# Neural-network predictions for possibly hypothetical materials

compound & space group & method & result \\
\hline
Fr₂Cd₄SiGeAs₆ & No. 8 & ML-TASK & estimated band gap 0.52 eV \\
ZrAl₂Cr₂Ni₃O₁₁ & No. 2 & ML-r2SCAN and PBEsol+U & static dielectric constant 13.8 \\